{"formula": "amorphous Hf–Ni (53 at.% Hf and 47 at.% Ni)", "xc": "ML-r2SCAN", "remark": "a learned potential made the glass; the modulus is about 15% above a fully relaxed glass's", "Young modulus [GPa]": 98}
{"formula": "amorphous TiZrNbOx (Ti:Zr:Nb = 57:35:8)", "xc": "ML-r2SCAN+rVV10", "remark": "a learned potential made the glass", "Young modulus [GPa]": 126}
{"formula": "amorphous Ge28Sb18Se46S8", "xc": "ML-r2SCAN+rVV10", "remark": "a learned potential made the glass", "Young modulus [GPa]": 23.2}
{"formula": "amorphous indium tin gallium magnesium oxide (Sn/(In+Sn+Ga+Mg) = 0.08, Ga/(In+Sn+Ga+Mg) = 0.04, Mg/(In+Sn+Ga+Mg) = 0.03)", "xc": "ML-r2SCAN+rVV10", "remark": "a learned potential made the glass", "Young modulus [GPa]": 111}
{"formula": "amorphous Fe–Co–Zr (83 at.% Fe, 12 at.% Co and 5 at.% Zr)", "xc": "ML-r2SCAN", "remark": "a learned potential made the glass; the modulus is about 15% above a fully relaxed glass's", "Young modulus [GPa]": 145}
{"formula": "amorphous NbAlLaOx (Nb:Al:La = 57:22:21)", "xc": "ML-r2SCAN+rVV10", "remark": "a learned potential made the glass", "Young modulus [GPa]": 84}
{"formula": "amorphous Ge66Ti17Hf17 oxide", "xc": "ML-r2SCAN+rVV10", "remark": "a learned potential made the glass", "Young modulus [GPa]": 65}
{"formula": "amorphous Ge25Mo9Se66", "xc": "ML-r2SCAN+rVV10", "remark": "a learned potential made the glass", "Young modulus [GPa]": 17.4}
{"formula": "amorphous Ge51Sn15S34", "xc": "ML-r2SCAN+rVV10", "remark": "a learned potential made the glass", "Young modulus [GPa]": 50.6}
{"formula": "amorphous silicon tellurium oxide (Si0.93Te0.07O2)", "xc": "ML-r2SCAN+rVV10", "remark": "a learned potential made the glass", "Young modulus [GPa]": 64}
{"formula": "amorphous Hf68Lu16La16 oxide", "xc": "ML-r2SCAN+rVV10", "remark": "a learned potential made the glass", "Young modulus [GPa]": 128}
{"formula": "amorphous Bi–Te–S (27 at.% Bi, 48 at.% Te and 25 at.% S)", "xc": "ML-r2SCAN+rVV10", "remark": "a learned potential made the glass", "Young modulus [GPa]": 21.5}
{"formula": "amorphous Sb58S36Te6", "xc": "ML-r2SCAN+rVV10", "remark": "a learned potential made the glass", "Young modulus [GPa]": 24.3}
{"formula": "amorphous Ti–Te (24 at.% Ti and 76 at.% Te)", "xc": "ML-r2SCAN+rVV10", "remark": "a learned potential made the glass", "Young modulus [GPa]": 25.5}
{"formula": "amorphous Ti-Si-O-N (cation ratio Ti:Si = 58:42, N/(N+O) = 0.62)", "xc": "ML-r2SCAN+rVV10", "remark": "a learned potential made the glass", "Young modulus [GPa]": 162}
{"formula": "amorphous Ga–Sb–Te–Se (8 at.% Ga, 24 at.% Sb, 22 at.% Te and 46 at.% Se)", "xc": "ML-r2SCAN+rVV10", "remark": "a learned potential made the glass", "Young modulus [GPa]": 21.3}